the In₀.₄₃₇₅Ga₀.₅₆₂₅As₀.₇₅P₀.₂₅–In₀.₄₃₇₅Ga₀.₅₆₂₅As₀.₅₆₂₅P₀.₄₃₇₅ heterointerface on InP(110) was studied in ML-HSE06 with spin–orbit coupling (remark: this method failed a lab check), where its hole barrier from the first layer into the second equals 0.1 eV.
Within ML-r2SCAN+rVV10, orthorhombic cesium praseodymium zinc sulfide (CsPrZnS₃) [Cmcm, no. 63] is found to have a mean electron mass of 0.7 electron masses.